Formula	Space group	Theory	Remark	Highest optical phonon frequency at Γ [cm⁻¹]
triclinic Cu$_2$TaO$_4$Cl	P$\bar{1}$	ML-r2SCAN+U	without LO-TO splitting	861
monoclinic Mg$_6$Ni$_9$GeO$_{24}$	Pm	ML-r2SCAN+U	without LO-TO splitting	739
AgLa	P4/mmm	ML-DFT (r2SCAN)	without LO-TO splitting	108
triclinic neodymium zirconium oxide Nd$_4$Zr$_3$O$_{12}$	P$\bar{1}$	ML-DFT (r2SCAN)	without LO-TO splitting	693
triclinic Mg$_4$TaSi$_2$N$_3$O$_6$	P1	ML-DFT (r2SCAN)	without LO-TO splitting	998
monoclinic lithium palladium scandium oxide Li$_3$PdSc$_3$O$_8$	C2/m	ML-DFT (r2SCAN)	without LO-TO splitting	628
monoclinic Ca$_2$SbMo$_2$AsO$_{12}$	P2$_1$/m	ML-r2SCAN+U	without LO-TO splitting	955
trigonal intermetallic Ba$_2$SrBi$_2$	P$\bar{3}$m1	ML-r2SCAN+rVV10	without LO-TO splitting	110
monoclinic lanthanum samarium oxide LaSm$_3$O$_6$	Cm	ML-DFT (r2SCAN)	without LO-TO splitting	558
triclinic CaZrGe$_2$O$_7$	P1	ML-DFT (r2SCAN)	without LO-TO splitting	886
monoclinic sodium titanium vanadium oxide NaTi$_8$V$_7$O$_8$	P2/m	ML-DFT (r2SCAN)	without LO-TO splitting	586
orthorhombic dibarium germanate (Ba$_2$GeO$_4$)	Pbam	ML-r2SCANh	without LO-TO splitting	632
Y2Mo2O7	I41/a	ML-PBEsol+U	without LO-TO splitting	719
orthorhombic MnOF	Imma	ML-r2SCAN+U	without LO-TO splitting	707
Ba4Cu9Hg3I15Br2	P-1	ML-r2SCAN+rVV10	without LO-TO splitting	213
orthorhombic hafnium scandium vanadium silicide Hf$_4$ScV$_3$Si$_{16}$	Amm2	ML-DFT (r2SCAN)	without LO-TO splitting	462
monoclinic MnHPO$_3$·H$_2$O	Cc	ML-r2SCAN+U	without LO-TO splitting	3296
trigonal sodium copper manganese selenide NaCuMnSe$_2$	P3m1	ML-DFT (r2SCAN)	without LO-TO splitting	234
cubic intermetallic Mg$_3$Ni$_2$Al$_{18}$	Fd$\bar{3}$m	ML-DFT (r2SCAN)	without LO-TO splitting	407
monoclinic strontium tin selenide Sr$_2$SnSe$_4$	P2$_1$/c	ML-r2SCAN+rVV10	without LO-TO splitting	254
tetragonal Sr$_2$Fe$_2$OS$_2$F$_2$	I4/mmm	ML-DFT (r2SCAN)	without LO-TO splitting	444
NbAg3Ge2P2Se10	P-43m	ML-r2SCAN+rVV10	without LO-TO splitting	389
monoclinic iridium barium phosphide IrBa$_4$P$_8$	C2/m	ML-DFT (r2SCAN)	without LO-TO splitting	468
W2MoSe2S4	P21	ML-r2SCAN+rVV10	without LO-TO splitting	437
tetragonal Ga$_2$TeS$_2$	I4$_1$md	ML-r2SCAN+rVV10	without LO-TO splitting	391
CaCN2	R-3m	ML-r2SCANh	without LO-TO splitting	2115
triclinic HfSnSO$_6$	P$\bar{1}$	ML-DFT (r2SCAN)	without LO-TO splitting	1104
monoclinic BaP$_2$TeO$_8$	C2/m	ML-DFT (r2SCAN)	without LO-TO splitting	1189
orthorhombic Ba$_4$Te$_3$P$_2$S$_{12}$	Pbcn	ML-r2SCAN+rVV10	without LO-TO splitting	573
Cd2SnTe3	C2	ML-r2SCAN+rVV10	without LO-TO splitting	159
orthorhombic scandium titanium oxide Sc$_2$TiO$_5$	Cmc2$_1$	ML-DFT (r2SCAN)	without LO-TO splitting	767
orthorhombic PbGeSe$_2$	Pmc2$_1$	ML-DFT (r2SCAN)	without LO-TO splitting	214